Estimates for ideal, clean interfaces

Fm-3m Li2O(111) on P-3m1 Ag2BaS2(0001)
functional: ML-estimated r2SCAN+rVV10
interfacial work of separation: 0.53 J/m^2

P6_3/mmc carbon(0001)/Pmc2_1 InGaN2(010) [wurtzite (10-10)]
functional: ML-estimated r2SCAN+rVV10
remark: this method failed a lab check: work of separation
interfacial work of separation: 0.47 J/m^2

I4/mcm Nb5Ge3(110) on Pm-3m FeNi3(110)
functional: ML-estimated r2SCAN+rVV10
interfacial work of separation: 4.83 J/m^2

P-3m1 erbium oxyselenide (0001)/I4/m digallium pentatelluride (121)
functional: ML-estimated r2SCAN+rVV10
interfacial work of separation: 0.52 J/m^2

Pm-3m HfIr3(100)/Pm-3m NdCd(111)
functional: ML-estimated r2SCAN+rVV10
interfacial work of separation: 4.18 J/m^2

Fm-3m Co2MnAl(110)/P6_3/mmc Ta4AlC3(0001)
functional: ML-estimated r2SCAN+rVV10
interfacial work of separation: 4.67 J/m^2

Fm-3m silver(100)/P-62m calcium monophosphide (10-10)
functional: ML-estimated r2SCAN+rVV10
remark: this method failed a lab check: work of separation
interfacial work of separation: 1.56 J/m^2

R-3c titanium(III) oxide (11-20)/Immm V3B4(001)
functional: ML-estimated r2SCAN+rVV10
interfacial work of separation: 3.62 J/m^2

I4/m Nb5Te4(110)/C2/m niobium ditelluride (10-1)
functional: ML-estimated r2SCAN+rVV10
interfacial work of separation: 0.48 J/m^2

Fm-3m Na2Te(111) on R-3 BaSnF6(11-20)
functional: ML-estimated r2SCAN+rVV10
interfacial work of separation: 0.42 J/m^2

lanthanum(111)/lanthanum gallate (100) (orthorhombic perovskite structure) interface
functional: ML-estimated r2SCAN+rVV10
remark: this method failed a lab check: a work of adhesion's change between two substrates
interfacial work of separation: 2.45 J/m^2

Pm-3m Ni3Ge(111)/P6_3/mcm Zr5Al3C(0001)
functional: ML-estimated r2SCAN+rVV10
interfacial work of separation: 3.79 J/m^2

Pm-3m ruthenium aluminide (100)/I4/mmm Cs2HgO2(110)
functional: ML-estimated r2SCAN+rVV10
remark: this method failed a lab check: work of separation
interfacial work of separation: 1.59 J/m^2

C2/m CuAl(001)/Fm-3m sodium chloride (100)
functional: ML-estimated r2SCAN+rVV10
remark: this method failed a lab check: work of separation
interfacial work of separation: 0.48 J/m^2

Fd-3m YPt2(111)/P3_221 silica(10-10)
functional: ML-estimated r2SCAN+rVV10
remark: this method failed a lab check: work of separation
interfacial work of separation: 3.92 J/m^2

P6/mmm magnesium diboride (10-10)/Pnma strontium yttrium oxide (001)
functional: ML-estimated r2SCAN+rVV10
remark: this method failed a lab check: work of separation
interfacial work of separation: 1.98 J/m^2